Formula, Symmetry, Theory, Pugh's ductility index (B/G)
YNiGe2, "Fm-3m, cubic", ML-r²SCAN, 2.39
Ag2Si, "Pnma, orthorhombic", ML-r²SCAN, 3.56
Y2MgGaC, P4/mmm, ML-r²SCAN, 1.39
Y2Sc4O9, "P-3c1, trigonal", ML-r²SCAN, 2.20
Y8Sc16Ge3Te12S9, R-3m, ML-r²SCAN+rVV10, 1.59
Co2(SH)3I, "C2/m, monoclinic", ML-r²SCAN+U, 1.70
Sr5Te3O14, "Cmce, orthorhombic", ML-r²SCAN, 1.91
Sc3PtAl3Cs2, "P-62m, hexagonal", ML-r²SCAN, 1.95
NaCa2C6S2, "P2_1/m, monoclinic", ML-r²SCAN, 1.76
Ca4MgZn5, "P4/mmm, tetragonal", ML-r²SCAN, 1.61
Er2YAg6, "P6/mmm, hexagonal", ML-r²SCAN, 3.41
W15CoB16, "I-4, tetragonal", ML-r²SCAN, 1.73